Estimated by a model fitted to DFT

| compound | method | remark | work of separation [J/m²] |
|---|---|---|---|
| orthorhombic VB(010) grown on cubic CaSe(100) | ML-predicted r2SCAN+rVV10 | this method failed a lab check: work of separation | 1.4 |
| tetragonal Zr₃Te(100) grown on cubic CdF₂(110) | ML-predicted r2SCAN+rVV10 | this method failed a lab check: work of separation | 2.5 |
| Fm-3m HoN(100) on P-3m1 MgBr2(0001) | ML-predicted r2SCAN+rVV10 | - | 0.3 |
| P4/mcc NbTe4(100) on P-4m2 InGaSb2(100) [zincblende (110)] | ML-predicted r2SCAN+rVV10 | this method failed a lab check: work of separation | 0.4 |
| Pm-3m TmMg(100) on P63/mmc Pt2Si3(10-10) | ML-predicted r2SCAN+rVV10 | - | 3.3 |
| orthorhombic GeS(100) grown on rhombohedral MgCN₂(112̄0) | ML-predicted r2SCAN+rVV10 | - | 0.4 |
| Cr(110) on LaInO3(100) (orthorhombic perovskite structure) | ML-predicted r2SCAN+rVV10 | this method failed a lab check: a work of adhesion's change between two substrates | 2.8 |
| cubic SrTiO₃(110) grown on tetragonal MgGeP₂(110) | ML-predicted r2SCAN+rVV10 | - | 1.3 |
| cubic Cu₃Au(100) grown on cubic Y₂Ti₂O₇(100) | ML-predicted r2SCAN+rVV10 | this method failed a lab check: work of separation | 1 |
| cubic V₃Sb(100) grown on rhombohedral Al₂O₃(011̄2) | ML-predicted r2SCAN+rVV10 | this method failed a lab check: work of separation | 2.1 |
| Nb(110)/rhenium trioxide-type ReO₃(110) | ML-predicted r2SCAN+rVV10 | this method has passed no lab check, and failed one on pairs that react | 3.4 |
| hexagonal AuSn(0001) grown on cubic LuMg(100) | ML-predicted r2SCAN+rVV10 | - | 3.9 |
| Ni(111)/Mg-terminated aluminium diboride-type MgB₂(0001) | ML-predicted r2SCAN+rVV10 | this method has passed no lab check, and failed one on pairs that react | 3.5 |
| cubic YNi₂(110) grown on tetragonal TiGa₃(101) | ML-predicted r2SCAN+rVV10 | - | 3.6 |
| Pm-3m KMgF3(100) on I41/a BaMoO4(001) | ML-predicted r2SCAN+rVV10 | - | 0.9 |
| P-62m CaAgP(10-10) on F-43m AlAs(111)B | ML-predicted r2SCAN+rVV10 | - | 2 |
| cubic ZnGa₂O₄(100) grown on cubic GaAs(110) | ML-predicted r2SCAN+rVV10 | - | 1.8 |
| cubic PrMg(110) grown on orthorhombic ZrGe₂(010) | ML-predicted r2SCAN+rVV10 | - | 2.6 |
| tetragonal SnO₂(100) grown on monoclinic PrCuS₂(001) | ML-predicted r2SCAN+rVV10 | - | 1 |
| Pm-3m VTc(100) on R-3m Ti5Al2C3(0001) | ML-predicted r2SCAN+rVV10 | - | 4.9 |
| tetragonal WO₃(001) grown on trigonal Ag₂BaS₂(0001) | ML-predicted r2SCAN+rVV10 | - | 0.3 |
| tetragonal FeNi(001) grown on tetragonal CaZnF₄(001) | ML-predicted r2SCAN+rVV10 | this method failed a lab check: work of separation | 1.1 |
| cubic ScAl₃(100) grown on cubic C(100) | ML-predicted r2SCAN+rVV10 | this method failed a lab check: work of separation | 4.8 |
| cubic AgI(110) grown on cubic UO₃(110) | ML-predicted r2SCAN+rVV10 | - | 0.3 |